1. Fe5Ni6Sn3Pt10 in P2/m: ML-r²SCAN Im ε_inter at ħω = 5 eV 7.0
2. Ni2IrIn4 in R-3m: ML-r²SCAN Im ε_inter at ħω = 5 eV 7.6
3. Ag2Ir5B4 in Fmmm: ML-r²SCAN Im ε_inter at ħω = 5 eV 10
4. LaCoCu3 in I4mm: ML-r²SCAN Im ε_inter at ħω = 5 eV 6.5
5. Pt8MoAu3 in P4/mmm: ML-r²SCAN Im ε_inter at ħω = 5 eV 5.5
6. Pd5InZn4 in P4/mmm: ML-r²SCAN Im ε_inter at ħω = 5 eV 6.2
7. SrCo2Zn2 in I4/mmm: ML-r²SCAN Im ε_inter at ħω = 5 eV 4.1
8. AuZnMnSi in F-43m: ML-r²SCAN Im ε_inter at ħω = 5 eV 8.2
9. LaPdGe3 in P2/m: ML-r²SCAN Im ε_inter at ħω = 5 eV 9
10. Zr3ScP in Cmcm: ML-r²SCAN Im ε_inter at ħω = 5 eV 9
11. RuW3Ge2 in Pmc2_1: ML-r²SCAN Im ε_inter at ħω = 5 eV 14
12. Er2Zr3AlSn4 in P-4m2: ML-r²SCAN Im ε_inter at ħω = 5 eV 11
13. ZrMg2Bi in Fm-3m: ML-r²SCAN Im ε_inter at ħω = 5 eV 10
14. Sr2Cu6P3 in P-62m: ML-r²SCAN Im ε_inter at ħω = 5 eV 6.3
15. InGa2 in Imma: ML-r²SCAN Im ε_inter at ħω = 5 eV 1.7
16. LaCoPdP2 in P4/nmm: ML-r²SCAN Im ε_inter at ħω = 5 eV 9
17. LaAu3Sn2 in P6/mmm: ML-r²SCAN Im ε_inter at ħω = 5 eV 6.5
18. IrGaAl2 in Cmcm: ML-r²SCAN Im ε_inter at ħω = 5 eV 12
19. YPtTl in P-62m: ML-r²SCAN Im ε_inter at ħω = 5 eV 7.8
20. Y2Pt4DyGe3 in R-3: ML-r²SCAN Im ε_inter at ħω = 5 eV 9
21. Mg2YPd3 in P4/mmm: ML-r²SCAN Im ε_inter at ħω = 5 eV 5.7
22. Al4CoRh4 in I4/mmm: ML-r²SCAN Im ε_inter at ħω = 5 eV 6.8
23. Sc10TlGa4Bi6 in P6/mmm: ML-r²SCAN Im ε_inter at ħω = 5 eV 10
24. La2Pd6As3 in P-62m: ML-r²SCAN Im ε_inter at ħω = 5 eV 6.8